Values estimated by a neural network for real and hypothetical materials

We ran ML-r²SCAN on Si(110) contacted by Ni2B and found that its specific interface energy γ_i is 0.29 J/m^2. We ran ML-r²SCAN on H-terminated diamond(100) contacted by PtGa2 and found that its specific interface energy γ_i is 1.27 J/m^2. We ran ML-r²SCAN on H-terminated diamond(111) contacted by Zn and found that its specific interface energy γ_i is -0.50 J/m^2. We ran ML-r²SCAN on diamond(110) contacted by TiRu and found that its specific interface energy γ_i is 3.73 J/m^2. We ran ML-r²SCAN on Sc5Sn3 on AlGaN2(10-10) and found that its specific interface energy γ_i is -0.48 J/m^2. We ran ML-r²SCAN on ZnO(000-1) contacted by Hf2Ga3 and found that its specific interface energy γ_i is -2.69 J/m^2. We ran ML-r²SCAN on 4H-SiC(000-1) contacted by LaZn4 and found that its specific interface energy γ_i is 1.68 J/m^2. We ran ML-r²SCAN on GaN(0001) contacted by VPd2 and found that its specific interface energy γ_i is 1.42 J/m^2. When InGaP2(110) contacted by Lu is calculated with ML-r²SCAN, the specific interface energy γ_i is -3.43 J/m^2. We ran ML-r²SCAN on CdS(10-10) contacted by LaPd3 and found that its specific interface energy γ_i is -0.38 J/m^2. When AlSb(110) contacted by ZrNi3 is calculated with ML-r²SCAN, the specific interface energy γ_i is 0.70 J/m^2. When 3C-SiC(110) contacted by α-FeSi2 is calculated with ML-r²SCAN, the specific interface energy γ_i is 2.38 J/m^2. We ran ML-r²SCAN on InGaAs2(110) contacted by Ru2P and found that its specific interface energy γ_i is 0.88 J/m^2. We ran ML-r²SCAN on GaAs(100) contacted by NbCr2 and found that its specific interface energy γ_i is 0.74 J/m^2. When α-Ga2O3(0001) contacted by Nb3Sn is calculated with ML-r²SCAN, the specific interface energy γ_i is -0.62 J/m^2. We ran ML-r²SCAN on CdS(0001) contacted by α-FeSi2 and found that its specific interface energy γ_i is 1.47 J/m^2. When c-BN(001) contacted by HfSn is calculated with ML-r²SCAN, the specific interface energy γ_i is 2.41 J/m^2. We ran ML-r²SCAN on 3C-SiC(100) contacted by TiRu and found that its specific interface energy γ_i is 1.79 J/m^2. When 6H-SiC(000-1) contacted by Cr3Si is calculated with ML-r²SCAN, the specific interface energy γ_i is 2.78 J/m^2. We ran ML-r²SCAN on diamond(111) contacted by Pt3In and found that its specific interface energy γ_i is 3.78 J/m^2. When MgGa2 on AlSb(110) is calculated with ML-r²SCAN, the specific interface energy γ_i is 0.51 J/m^2. When CdSe(10-10) contacted by YIr2 is calculated with ML-r²SCAN, the specific interface energy γ_i is 0.07 J/m^2. When AlN(0001) contacted by Hf4CuSi4 is calculated with ML-r²SCAN, the specific interface energy γ_i is 2.03 J/m^2. When Ga2AsSb(110) contacted by Rh2P is calculated with ML-r²SCAN, the specific interface energy γ_i is 0.68 J/m^2. When InAlP2(001) contacted by NbPtSi is calculated with ML-r²SCAN, the specific interface energy γ_i is 1.08 J/m^2. We ran ML-r²SCAN on AlSb(001) contacted by VNi3 and found that its specific interface energy γ_i is 0.63 J/m^2. We ran ML-r²SCAN on CdTe(110) contacted by TiGe2 and found that its specific interface energy γ_i is 1.00 J/m^2. We ran ML-r²SCAN on AlN(10-10) contacted by MgAu and found that its specific interface energy γ_i is 1.76 J/m^2. We ran ML-r²SCAN on Si(100) contacted by TaSn2, with segregated Er and found that its specific interface energy γ_i is 0.63 J/m^2. When GaN(0001) contacted by Y is calculated with ML-r²SCAN, the specific interface energy γ_i is -3.20 J/m^2. When RhSi on H-terminated diamond(001) is calculated with ML-r²SCAN, the specific interface energy γ_i is 1.86 J/m^2. We ran ML-r²SCAN on SiGe(100) contacted by CaAu5 and found that its specific interface energy γ_i is 0.23 J/m^2.